Machine-learning estimates, not calculations

[ML-estimated r2SCAN+rVV10] CsCl-type NdHg(111)/hexagonal Pd₂Si(11-21) interface: work of separation (WoS) = 2.5 J m⁻²
[ML-estimated r2SCAN+rVV10] tetragonal Mo₃B₂(100)/orthorhombic PtO₂(010) interface (remark: this method failed a lab check: work of separation): work of separation (WoS) = 4.5 J m⁻²
[ML-estimated r2SCAN+rVV10] orthorhombic PtGe₂(110)/B₂₇-TiB(001) interface: work of separation (WoS) = 3.2 J m⁻²
[ML-estimated r2SCAN+rVV10] cubic ZrRh₃(100)/tetragonal CuInSe₂(101) interface (remark: this method failed a lab check: work of separation): work of separation (WoS) = 2.6 J m⁻²
[ML-estimated r2SCAN+rVV10] Fm-3m KI(110) on P21 HfZrO4(001) [ferroelectric hafnia (100)]: work of separation (WoS) = 0.4 J m⁻²
[ML-estimated r2SCAN+rVV10] fluorite ThO₂(111)/tetragonal AgLaOS(001) interface: work of separation (WoS) = 0.8 J m⁻²
[ML-estimated r2SCAN+rVV10] TaN(11-20) (P-6m2)/columbite MgNb₂O₆(100) interface (remark: this method failed a lab check: work of separation): work of separation (WoS) = 2.2 J m⁻²
[ML-estimated r2SCAN+rVV10] rhombohedral SrCN₂(01-12)/tetragonal BaHfN₂(001) interface: work of separation (WoS) = 0.8 J m⁻²
[ML-estimated r2SCAN+rVV10] tetragonal Ti₅Si₄(101)/Ruddlesden-Popper Ba₂ZrS₄(001) interface (remark: this method failed a lab check: work of separation): work of separation (WoS) = 1.2 J m⁻²
[ML-estimated r2SCAN+rVV10] fcc Th(100)/fcc Ac(100) interface: work of separation (WoS) = 1.6 J m⁻²
[ML-estimated r2SCAN+rVV10] C15 MgCu₂(100)/δ-Ni₂Si(001) interface: work of separation (WoS) = 3.3 J m⁻²
[ML-estimated r2SCAN+rVV10] proustite Ag₃AsS₃(11-20)/zinc-blende AlSb(100) interface: work of separation (WoS) = 1.3 J m⁻²
[ML-estimated r2SCAN+rVV10] tetragonal Nb₃Si(100)/cubic LuS(100) interface: work of separation (WoS) = 2.4 J m⁻²
[ML-estimated r2SCAN+rVV10] tetragonal CrO₂(101)/cubic NiAl(110) interface: work of separation (WoS) = 2.1 J m⁻²
[ML-estimated r2SCAN+rVV10] L12 ScRh₃(100)/rutile IrO₂(110) interface: work of separation (WoS) = 3.9 J m⁻²
[ML-estimated r2SCAN+rVV10] C40 TaGe₂(0001)/hexagonal Hf₃Al₃C₅(0001) interface: work of separation (WoS) = 2.9 J m⁻²